Machine-learning estimates, not calculations

{"compound": "CsICl2(01-12) [R-3m]/Li2PdO2(001) [Immm]", "method": "estimated r²SCAN+rVV10", "ideal work of separation [J/m^2]": 0.3}
{"compound": "I4/m Ti4O5(001) on Pn-3m SiC2N4(100)", "method": "estimated r²SCAN+rVV10", "remark": "this method failed a lab check: work of separation", "ideal work of separation [J/m^2]": 1.7}
{"compound": "NiSb(0001) [P63/mmc]/La(0001) [P63/mmc]", "method": "estimated r²SCAN+rVV10", "ideal work of separation [J/m^2]": 3.3}
{"compound": "ScPt3(100) [Pm-3m]/FeB(210) [Pnma]", "method": "estimated r²SCAN+rVV10", "ideal work of separation [J/m^2]": 4.1}
{"compound": "TaIr3(110) [Pm-3m]/TaP(103) [I41md]", "method": "estimated r²SCAN+rVV10", "ideal work of separation [J/m^2]": 4.3}
{"compound": "TaN(11-20) [P-6m2]/Al6Ge5(10-11) [R-3c]", "method": "estimated r²SCAN+rVV10", "remark": "this method failed a lab check: work of separation", "ideal work of separation [J/m^2]": 3.3}
{"compound": "Co2MnSi(110) [Fm-3m]/Nb4O5(100) [P42/nmc]", "method": "estimated r²SCAN+rVV10", "ideal work of separation [J/m^2]": 3.1}
{"compound": "SrSn2As2(0001) [R-3m]/Er2O2Se(01-11) [P-3m1]", "method": "estimated r²SCAN+rVV10", "remark": "this method failed a lab check: work of separation", "ideal work of separation [J/m^2]": 0.3}
{"compound": "P6/mmm NbB2(0001) on P63/mmc Ta2GaC(0001)", "method": "estimated r²SCAN+rVV10", "ideal work of separation [J/m^2]": 6.7}
{"compound": "TcP3(100) [Pnma]/AgAlO2(11-20) [P63/mmc]", "method": "estimated r²SCAN+rVV10", "ideal work of separation [J/m^2]": 0.8}
{"compound": "LaMg(110) [Pm-3m]/TaN(11-20) [P-62m]", "method": "estimated r²SCAN+rVV10", "ideal work of separation [J/m^2]": 3.1}
{"compound": "VN(100) [Fm-3m]/CaZn2As2(10-11) [P-3m1]", "method": "estimated r²SCAN+rVV10", "remark": "this method failed a lab check: work of separation", "ideal work of separation [J/m^2]": 0.7}
{"compound": "Pm-3n V3Sn(100) on P63/mmc Ti(0001)", "method": "estimated r²SCAN+rVV10", "ideal work of separation [J/m^2]": 4.2}
{"compound": "Pt6Si5(001) [P21/m]/Cd(0001) [P63/mmc]", "method": "estimated r²SCAN+rVV10", "ideal work of separation [J/m^2]": 2}
{"compound": "Im-3m Na(100) on Pnma SrZrO3(010)", "method": "estimated r²SCAN+rVV10", "remark": "this method failed a lab check: work of separation", "ideal work of separation [J/m^2]": 0.9}
{"compound": "P63/mmc Ti(0001) on I4/mcm CoSn2(110)", "method": "estimated r²SCAN+rVV10", "ideal work of separation [J/m^2]": 3.4}
{"compound": "P-31c Ti6O(10-10) on Pnma YAlO3(110)", "method": "estimated r²SCAN+rVV10", "remark": "this method failed a lab check: work of separation", "ideal work of separation [J/m^2]": 2.6}
{"compound": "Fm-3m CoSi2(111) on R-3m PdCoO2(01-12)", "method": "estimated r²SCAN+rVV10", "ideal work of separation [J/m^2]": 2.4}
{"compound": "Fm-3m Na2Se(110) on Pa-3 RuTe2(110)", "method": "estimated r²SCAN+rVV10", "ideal work of separation [J/m^2]": 0.6}
{"compound": "Al-ended V2AlC(0001) (211 MAX structure)–Zn(0001) interface", "method": "estimated r²SCAN+rVV10", "remark": "this method has passed no lab check, and failed one on pairs that react", "ideal work of separation [J/m^2]": 1.7}
{"compound": "AlN(11-20) [P63mc]/ScNiBi(110) [F-43m]", "method": "estimated r²SCAN+rVV10", "ideal work of separation [J/m^2]": 1.6}
{"compound": "Nb3Sn(100) [Pm-3n]/Zr3Te(110) [I-4]", "method": "estimated r²SCAN+rVV10", "ideal work of separation [J/m^2]": 3.6}
{"compound": "P6/mmm TiB2(0001) on 4H SiC(0001)A", "method": "estimated r²SCAN+rVV10", "remark": "this method failed a lab check: work of separation", "ideal work of separation [J/m^2]": 5.6}
{"compound": "Bi2Ru2O7(111) [Fd-3m]/ThNi2(10-10) [P6/mmm]", "method": "estimated r²SCAN+rVV10", "ideal work of separation [J/m^2]": 4.3}
{"compound": "NbN(10-12) [P-6m2]/CuRhO2(10-11) [R-3m]", "method": "estimated r²SCAN+rVV10", "remark": "this method failed a lab check: work of separation", "ideal work of separation [J/m^2]": 4.7}
{"compound": "P-6m2 MoP(10-10) on Pbam Ti9Se2(100)", "method": "estimated r²SCAN+rVV10", "ideal work of separation [J/m^2]": 4.3}
{"compound": "Zn(0001) [P63/mmc]/SrZn2As2(10-11) [P-3m1]", "method": "estimated r²SCAN+rVV10", "remark": "this method failed a lab check: work of separation", "ideal work of separation [J/m^2]": 0.8}
{"compound": "Cu3Au(111) on PbF2(110) (fluorite structure)", "method": "estimated r²SCAN+rVV10", "remark": "this method failed a lab check: a work of adhesion's change between two substrates", "ideal work of separation [J/m^2]": 0.5}
{"compound": "YPd3(111) [Pm-3m]/Co2MnSi(111) [Fm-3m]", "method": "estimated r²SCAN+rVV10", "ideal work of separation [J/m^2]": 3.3}
{"compound": "P63/mmc Cr2AlC(0001) on Fm-3m Pt(110)", "method": "estimated r²SCAN+rVV10", "ideal work of separation [J/m^2]": 5.5}
{"compound": "Ni3Sn4(100) [C2/m]/Fe(110) [Im-3m]", "method": "estimated r²SCAN+rVV10", "ideal work of separation [J/m^2]": 3.3}
{"compound": "PaAs(100) [Fm-3m]/PdCoO2(01-15) [R-3m]", "method": "estimated r²SCAN+rVV10", "ideal work of separation [J/m^2]": 3.3}